## face-centered cubic Au, dilute-limit Cu incorporation
ML-r²SCAN results
enthalpy of dissolution of the solute from its elemental form: 0.02 eV

## CePd7Au4 (space group P-1)
ML-r²SCAN results
Drude plasma energy ħΩ_p: 3.23 eV

## Mg11Cu2AgIr2Ru (space group Pm, #6)
ML-r²SCAN results
ΔEf: -0.18 eV per atom

## LiV3O8 (space group P-1)
ML-r²SCAN results
predicted bandgap energy: 2.05 eV

## Ni16Sn15AsO48 (space group R3, #146)
ML-r2SCAN+U and HSE06 results
static εr: 12.5

## Bi(OH)2F(10-1) (space group P21/m, #11), from the bulk band edges
ML-HSE results
ionisation energy: 6.52 eV

## β-Ga2O3/β-Ga1.75Al0.25O3 heterojunction, coherently strained to (−201)-oriented β-Al1.25In0.5Ga0.25O3
an ML model of a dielectric-dependent hybrid+SOC results
remark: this method failed a lab check
VBM of β-Ga2O3 relative to β-Al0.25Ga1.75O3: 0.01 eV

## Ac2IrO6 (space group P21/c, #14)
ML-HSE results
predicted bandgap energy: 1.98 eV

## ScZrC2 (space group R-3m), (10-14) surface
ML-GGA-PBEsol results
surface energy γ: 1.60 J m⁻²

## Ba2GeIr3O12(0001) (space group R-3m, #166)
ML-r²SCAN results
surface energy γ: 0.91 J m⁻²

## orthorhombic V3B4 (001)/tetragonal PbTiO3 (100) interface
ML-r2SCAN+rVV10 results
remark: this method failed a lab check
work of separation W_sep: 3.24 J m⁻²

## ErHfN2 (space group I41/amd)
ML-HSE results
remark: 4f levels left out
predicted bandgap energy: 0.00 eV

## amorphous SiO2/HfO2 stack with an oxide layer whose cations are 50% magnesium and 50% radium
ML-r²SCAN results
remark: a learned potential made the glass; this method failed a lab check; the HfO2 is largely crystalline
Vth change: -0.795 V

## amorphous Ti0.7Si0.3O2 on GaN
ML-r2SCAN with hybrid band edges results
remark: a learned potential made the glass; this method failed a lab check
CBM of Ti0.7Si0.3O2 relative to GaN: 1.21 eV

## C15H13IBr2O2S (space group P-1), H vacancy
ML-HSE results
remark: further charges may be stable
transition level ε(0/-1) measured from the VBM: 2.75 eV

## ordered Ba1.5Sr0.5Si (space group Ibam, #72), interstitial barium (Ba_i)
ML-DD-RSH-CAM results
remark: further charges may be stable
transition level ε(+1/0) measured from the VBM: 0.31 eV

## RaGa2SiS6 (space group P1, #1)
ML-r²SCAN results
mh*: 2.08 m_e

## YScNi4SnGe (space group P4/mmm)
ML-r²SCAN results
ΔEf: -0.49 eV per atom

## ordered Ca3P1.5Sb0.5 (space group R32, #155), at 300 kelvin
ML-r2SCAN+rVV10 results
kL (no isotope scattering): 1.97 W/m-K

## melt-quenched amorphous Ga29Si7Se47S17 (at.%)
ML-r2SCAN+D3 results
remark: a learned potential made the glass
predicted energy gap excluding band tails: 2.06 eV

## single-layer GaS on a Fe (110) electrode
ML-r2SCAN+rVV10 with HSE06 band edges results
remark: this method failed a lab check
n-type barrier height: 0.74 eV

## HfTiWO7 (space group C2, #5)
ML-r2SCAN+rVV10 results
ΔEf: -3.05 eV per atom

## LiMnAsO4 (space group Cmcm, #63), at 300 kelvin
ML-r2SCAN+U results
kL (no isotope scattering): 6.3 W/m-K

## Tl2RaTe2(10-17) (space group R-3m, #166)
ML-r2SCAN+rVV10 results
ionisation energy: 4.03 eV

## Mg2Ga3AsSeS4(001) (space group I-42d, #122)
ML-r2SCAN+rVV10 results
surface energy γ: 0.89 J m⁻²

## Cs4CdAs2 (space group R-3m)
ML-r2SCAN+rVV10 results
mh*: 1.69 m_e

## amorphous Zn81P19 oxide
ML-r²SCAN results
remark: a learned potential made the glass
total dielectric constant (electronic + ionic): 10.6

## Ni5PtB2 (space group Immm)
ML-r²SCAN results
Drude plasma energy ħΩ_p: 4.34 eV

## KHoCd3Te5 (space group C2, #5)
ML-r2SCAN and r2SCAN+rVV10 results
electronic contribution to the dielectric constant: 6.92

## Ti7ScN8 (space group Fm-3m)
ML-GGA-PBEsol results
ΔEf: -1.96 eV per atom

## Li8N2Se (space group I41md), Mg on Li's site
ML-r2SCAN with HSE06 band edges results
remark: further charges may be stable
transition level ε(+1/0) measured from the VBM: 2.88 eV

## V2MoTcNiAlHf4 (space group Pmm2, #25)
ML-r²SCAN results
incompressibility: 158 GPa